Estimated by a model fitted to DFT

When P on the Mo sublattice adjacent to an extra H atom between lattice sites in 2H-MoS2 is calculated with estimated HSE06, the binding energy (attraction positive) for P_Mo(-1) + H_i(+1) → P_Mo–H_i(0) is 1.44 eV.
We ran ML-HSE06 on substitutional Si on the Y site next to the As-on-Y substitution in bixbyite Y2O3 and found that its binding energy of the -5 complex is 0.59 eV.
When the Na_i defect next to Si at a site normally held by Ge in rutile GeO2 [P42/mnm] is calculated with estimated HSE06, the neutral complex dissociation energy is 0.09 eV.
We ran estimated HSE06 on interstitial Cr next to interstitial Na in α-quartz SiO2 (remark: shallow levels aren't counted) and found that its position of the 0/-1 level above the VBM is 7.03 eV.
We ran ML-estimated HSE06 on Y on Hf's site next to interstitial Na in monoclinic HfO2 [P21/c] (remark: shallow levels aren't counted) and found that its thermodynamic +1/0 level above the valence band is 0.29 eV.
When the 1NN complex of Be substituting for Si with Hf on the Si sublattice in β-Si3N4 is calculated with estimated HSE06, the association energy for Be_Si(0) + Hf_Si(0) → Be_Si–Hf_Si(0) is 0.71 eV.
When the Be_Ga substitutional defect and a single Ti atom replacing Ga side by side in zinc-blende GaP is calculated with ML-HSE06 (remark: shallow levels aren't counted), the transition level below conduction band (0/-1) is 0.93 eV.
When a nearest-neighbor pair of interstitial F and As substituting for Ce in cubic CeO2 is calculated with ML-predicted HSE06 (remark: shallow levels aren't counted), the -2/-4 charge-state transition energy above the VBM is 3.43 eV.
When the Mn_Ga-Cr_i complex in wurtzite GaN is calculated with surrogate HSE06 (remark: shallow levels aren't counted), the +2/+1 charge-state transition energy above the VBM is 1.06 eV.
We ran ML-HSE06 on a complex of a H atom at an interstitial site and a Na interstitial in cubic diamond (C) (remark: shallow levels aren't counted) and found that its +1/0 thermodynamic level (from VBM) is 2.27 eV.
We ran ML-predicted r2SCAN on Sr in interstitial configuration in the +2 charge state in zinc-blende ZnTe and found that its long-range migration barrier is 1.33 eV.
We ran ML-HSE06 on the K_Ge-Cu_i complex in diamond-cubic Ge [Fd-3m] and found that its complex binding energy, K_Ge(-3) + Cu_i(+1) → K_Ge–Cu_i(-2) is 0.98 eV.
When the Mn_In-V_In pair carrying total charge +1 in In2O3 (bixbyite) is calculated with ML-HSE06, the hopping barrier for long-range diffusion is 2.9 eV.
We ran surrogate r2SCAN on As hopping via vacancies in TiO2 [I41/amd] (anatase, on Ti's site, paired with a vacancy of Ti, charge -3) and found that its migration barrier is 2.67 eV.
When Zr on Zn's site next to a vacancy of Zn in zinc-blende ZnSe is calculated with ML-predicted HSE06 (remark: shallow levels aren't counted), the +2/+1 ionization level above the VBM is 0.03 eV.
We ran ML-HSE06 on Si occupying one As site and Te occupying one As site on neighbouring sites in zinc-blende GaAs and found that its binding energy of the neutral pair is 1.63 eV.
When interstitial N next to interstitial N in beta-Ga2O3 is calculated with ML-HSE06, the complex binding energy with E_F at the conduction band's bottom is 0.49 eV.
We ran surrogate HSE06 on an Ag atom occupying a La site next to C replacing a La atom in hexagonal La2O3 [P-3m1] (remark: shallow levels aren't counted) and found that its position of the 0/-1 level above the VBM is 1.34 eV.
When a nickel-on-silicon substitution next to a vanadium-on-silicon substitution in 4H-SiC [#186] is calculated with surrogate HSE06 hybrid DFT, the pairing energy for neutral defects (isolated defects minus complex) is 0.74 eV.
When the Cl_O-I_O complex in cuprite (Cu2O) is calculated with ML-estimated HSE06, the pair binding energy at total charge 0 is 0.34 eV.
We ran surrogate HSE06 on N on O's site next to Re on Si's site in orthorhombic Si2N2O and found that its neutral complex dissociation energy is 2.78 eV.
When the Mn_Al-Sn_Al complex in wurtzite AlN is calculated with estimated HSE06, the binding energy (positive if they attract) (Mn_Al(-1) + Sn_Al(-1) → Mn_Al–Sn_Al(-2)) is -0.21 eV.
We ran surrogate HSE06 on a single Nb atom replacing Al as a nearest neighbour of an extra Cl atom between lattice sites in corundum (Al2O3) (remark: shallow levels aren't counted) and found that its transition level above valence band (0/-1) is 5.62 eV.
We ran ML-HSE06 on a complex of one Ni atom in an interstitial position and Cu at a site normally held by In at nearest-neighbour separation in zinc-blende InP (remark: shallow levels aren't counted) and found that its energy of the -1/-2 transition above the valence band top is 1.08 eV.